This document contains no calculations or measurements, only machine-learned estimates of what each named method would give. Some random noise has been added.

System: the nearest-neighbour pair of Ta at an interstitial site and Sr on the Zn sublattice in zinc-blende ZnTe; functional: ML-HSE06; pair stabilization energy (energy saved by combining two neutral defects into a neutral complex): 1.1 eV.
Going by ML-HSE06, the pairing energy (isolated neutral defects minus neutral pair, positive if bound) for an extra Ag atom between lattice sites immediately neighbouring La on the In sublattice in In2O3 should be about 0.0 eV.
Method: ML-HSE06; property: association energy (energy released on pairing, with all species neutral); structure: Se on the O sublattice and one Co atom in place of a host Si atom in adjacent positions in the orthorhombic Si2N2O lattice; value: 1.61 eV.
The ML-HSE06 number for the pair dissociation energy (energy needed to split the neutral pair into isolated neutral defects) of Au substituting for W directly beside Fe occupying one W site in monolayer WS2 is 1.2 eV.
The ML-HSE06 value of the binding energy for one Se atom in place of a host N atom in the first coordination shell of the Mo interstitial in bulk hexagonal BN (remark: all defects neutral) is about 0.8 eV.
In ML-HSE06, the pair binding energy (energy of the isolated neutral defects minus that of the neutral pair) associated with Cr at an interstitial site immediately neighbouring S substituting for F in CaF2 (Fm-3m) is 6.4 eV.
Checked the ML-HSE06 pairing energy (isolated neutral defects minus neutral pair, positive if bound) for the 1NN complex of Bi at a site normally held by Sb with substitutional Cu on the Ga site in zinc-blende GaSb and got 0.1 eV.
The ML-HSE06 binding energy for a complex of the H-on-O substitution and Si substituting for O at nearest-neighbour separation in anatase TiO2 (remark: all defects neutral) is -1.12 eV.
ML-HSE06 pairwise binding energy for the Bi_Ge substitutional defect with C substituting for Ge as its nearest neighbour in rutile GeO2 (remark: all defects neutral): 1.3 eV.
Turning to the In_Mg substitutional defect as a nearest neighbour of the Au-on-Mg substitution in rock-salt MgO, the ML-HSE06 pair binding strength (energy by which the neutral pair lies below its separate neutral constituents) amounts to 5.2 eV.
In the case of monolayer MoS2 with Pt occupying one Mo site sitting right next to Br substituting for S, the binding energy (separated minus paired, all defects neutral) from ML-HSE06 is 2.4 eV.
Within the ML-HSE06 approximation, the neutral binding energy (referenced to the two isolated neutral defects, positive if pairing is favoured) for the first-neighbour pair formed by an interstitial Pt atom and Li substituting for Zr in monoclinic ZrO2 takes the value 6.60 eV.
Going by ML-HSE06, the pair binding energy (neutral charge states, negative if unbound) for a pair of adjacent defects in θ-Al2O3 comprising one Ru atom in an interstitial position and substitutional vanadium on the Al site should be 2.23 eV.
Using ML-HSE06, we find that the pair dissociation energy (energy needed to split the neutral pair into isolated neutral defects) for the C-on-S substitution as a nearest neighbour of Y occupying one Zn site in ZnS (F-43m) is 3.6 eV.
For a system consisting of the 1NN complex of Te occupying one Se site with F at a site normally held by Se in monolayer MoSe2, the ML-HSE06 neutral complex binding energy is about 0.5 eV.
